Compound	Space group	Functional	Remark	Estimated minimum direct energy gap [eV]
DyZn₃As₃ (dysprosium zinc arsenide)	#26	ML-HSE06 hybrid DFT	4f levels left out	1.05
RbHg₂InS₄ (rubidium mercury indium sulfide)	#23	ML-r2SCAN+rVV10	-	2.30
TiC₃O₈	#71	ML-r2SCANh	-	3.48
SrYCuHgO4	P2/m	ML-HSE06 hybrid DFT	-	3.36
Zr₇ReO₁₆ (zirconium rhenium oxide)	#1	ML-HSE06 hybrid DFT	-	2.93
MgCd₂HgTe₄ (magnesium cadmium mercury telluride)	#121	ML-HSE06 hybrid DFT	-	1.56
Mg3RuO5	Cmcm	ML-HSE06 hybrid DFT	-	1.96
KMgSb (potassium magnesium antimonide)	#216	ML-HSE06 hybrid DFT	-	1.87
NaOsF₆ (sodium osmium fluoride)	#148	ML-HSE06 hybrid DFT	-	3.73
sodium lutetium fluoride	#143	ML-HSE06 hybrid DFT	-	9.32
Gd₂₄ScGa₇O₄₈ (gadolinium scandium gallium oxide)	#8	ML-HSE06 hybrid DFT	-	5.21
C15H11ILiBr3O4	P21/m	ML-r2SCAN+rVV10	-	2.80
Tm₂(SeO₄)₃	#60	ML-HSE06 hybrid DFT	4f levels left out	6.21
Mn7NiGe2SbO18	P-1	ML-HSE06 hybrid DFT	-	2.70
V₅Ga₅CuAgO₂₀	#2	ML-r2SCAN+U+rVV10	-	0.78
NaMnI3	P1	ML-r2SCAN+U+rVV10	-	3.42